Throughout this document, values are a machine-learned model's estimates of what the named functional would produce, not calculations or measurements. Some random noise has been added.

The work of adhesion (energy per area to part the interface into relaxed surfaces, leaving the impurity where the energy is lower) obtained with ML-predicted r2SCAN+rVV10 for a film of Sn(100) on W-ended WC(0001) with 4.6e14 atoms/cm² of sulfur at the interface (remark: this method has passed no lab check, and failed one on pairs that react) is about 1.1 J/m2.
The total association energy (energy released when the vacancy and all dopants come together, all species neutral) obtained with ML-predicted HSE for a single B2Al2V defect in diamond-cubic germanium is 1.2 eV.
In ML-predicted HSE, the binding energy (positive if they attract) (between neutral defects) associated with a defect pair of an aluminum-for-silicon substitution and a zirconium-for-silicon substitution (Al_Si–Zr_Si) in 3C-carborundum is about 0.40 eV.
Based on ML-predicted HSE, the binding energy (positive if they attract) (between neutral defects) for Ga on Be's site next to Pt on Be's site in wurtzite BeO (P63mc) is estimated at 1.8 eV.
Evaluating the sequential binding energy (energy with which the preformed neutral cluster holds one further neutral interstitial) for an interstitial sulfur atom trapped by a vacant site bordered by one C in substitutional positions in diamond-cubic Ge with ML-predicted HSE gives about 3.5 eV.
The ML-predicted r2SCAN+rVV10 value of the relaxed adhesion energy (work per area to split the interface, minimized over which surface keeps the impurity) for Nb-ended NbB2(0001) covered first with 10.0 hydrogen atoms per square nanometre and then with Au(111) (remark: this method has passed no lab check, and failed one on pairs that react) is about 2.0 J/m2.
Checked the ML-predicted r²SCAN work of separation (relaxed separated slabs minus the joined interface, per unit area, with the impurity on its preferred side) for the TiAl(101)/Ta2C(01-12) interface after the addition of oxygen at an areal density of 10.6 nm^-2 (remark: not checked against measurements) and got 2.0 J/m2.
ML-predicted r2SCAN+rVV10 puts the film-substrate work of separation (including relaxation, with the impurity remaining on the surface where it is more stable) for Y(0001) bonded to HfC(001) with 1/3 ML of oxygen in between (remark: this method has passed no lab check, and failed one on pairs that react) at 2.5 J/m2.
The E_bind (neutral defects, isolated defects minus complex) obtained with ML-predicted HSE for a defect pair of the Ge vacancy and Cr at an interstitial site in zinc-blende SiGe (No. 216, ordered alloy) is 2.8 eV.
For substitutional Br on the O site paired with substitutional F on the O site (Br_O–F_O) in beta-Ga2O3 (C2/m), ML-predicted HSE gives the binding energy of the complex for neutral pair from neutral constituents (energy cost of separating the pair) as -0.3 eV.
